# Surrogate-model predictions for materials that may not exist (not first-principles results)

formula	symmetry	system	functional	remark	result
amorphous gallium zinc germanium oxide (Zn/(Ga+Zn+Ge) = 0.26, Ge/(Ga+Zn+Ge) = 0.16)	-	-	ML-r2SCAN+rVV10	a learned potential made the glass	volumetric mass density 5.1 g/cm3
Hf$_{2}$CsSb$_{2}$N	P4/mmm	(203) surface plane	ML-DFT-r2SCAN	-	surface energy 0.6 J/m^2